- amorphous Zn52S40Ge8 oxide: ML-r2SCAN+rVV10 (remark: a learned potential made the glass) E-modulus 57 GPa
- a-Co75Fe12P13: ML-r²SCAN (remark: a learned potential made the glass; the modulus is about 15% above a fully relaxed glass's) E-modulus 158 GPa
- non-crystalline Sn0.45Ga0.38In0.17O1.725: ML-r2SCAN+rVV10 (remark: a learned potential made the glass) E-modulus 126 GPa
- non-crystalline W0.38Ta0.33Zn0.29O2.255: ML-r2SCAN+rVV10 (remark: a learned potential made the glass) E-modulus 57 GPa
- Si0.4La0.3Al0.19Zr0.11O1.76 glass: ML-r2SCAN+rVV10 (remark: a learned potential made the glass) E-modulus 85 GPa
- amorphous Si53Ga25Pb22 oxynitride with 34% N: ML-r2SCAN+rVV10 (remark: a learned potential made the glass) E-modulus 91 GPa
- a-B7Ga36Y57: ML-r²SCAN (remark: a learned potential made the glass; the modulus is about 15% above a fully relaxed glass's) E-modulus 58 GPa
- non-crystalline S31Sb15Te54: ML-r2SCAN+rVV10 (remark: a learned potential made the glass) E-modulus 19.1 GPa